tetragonal calcium titanium oxide Ca2Ti7O16 (space group P-4b2, no. 117), migration of the calcium vacancy, ion charge: 2, path: the easiest by ML-HSE06 on a learned potential's paths => migration barrier 1.2 eV
orthorhombic tungsten nickel germanide W2NiGe2 (space group Pna2_1, no. 33), germanium interstitial migration, path: the easiest by ML-r²SCAN on a learned potential's paths => migration barrier 0.7 eV
trigonal Al2O6Te (space group P-31m, no. 162), tellurium interstitial migration, ion charge: 2, path: the easiest by ML-HSE06 on a learned potential's paths => migration barrier 1.6 eV
hexagonal chromium gallium carbide Cr2GaC (space group P6_3/mmc, no. 194), migration of the chromium vacancy, path: the easiest by ML-r²SCAN on a learned potential's paths => migration barrier 2.8 eV
trigonal lutetium mercury oxide Lu2HgO4 (space group P-3m1, no. 164), migration of the oxygen vacancy, ion charge: -2, path: the easiest by ML-HSE06 on a learned potential's paths => migration barrier 0.7 eV
trigonal hafnium telluride HfTe (space group P-3m1, no. 164), tellurium interstitial migration, path: the easiest by ML-r²SCAN+rVV10 on a learned potential's paths => migration barrier 0.9 eV
tetragonal cobalt phosphide Co2P (space group I4/mcm, no. 140), migration of the cobalt vacancy, path: the easiest by ML-r²SCAN on a learned potential's paths => migration barrier 1.5 eV
triclinic ordered Li2Si0.5Sn0.5Se3 (space group P1, no. 1), lithium interstitial migration, ion charge: 1, path: the easiest by ML-r²SCAN+rVV10 on a learned potential's paths => migration barrier 0.3 eV
Sr2Zn3WO8 (space group P-3m1), O migration by the vacancy mechanism, charge: -2, path: the easiest by ML-r²SCAN on a learned potential's paths => migration barrier 0.7 eV
tetragonal Ce-Pt-Al compound CePtAl3 (space group I4mm, no. 107), migration of the aluminum vacancy, path: the easiest by ML-r²SCAN on a learned potential's paths => migration barrier 0.6 eV
hexagonal lithium oxide Li2O2 (space group P6_3/mmc, no. 194), lithium interstitial migration, ion charge: 1, path: the easiest by ML-HSE06 on a learned potential's paths => migration barrier 0.3 eV
rhombohedral H2HfSe (space group R3m, no. 160), migration of the hydrogen vacancy, ion charge: 1, path: the easiest by ML-HSE06 on a learned potential's paths => migration barrier 1.0 eV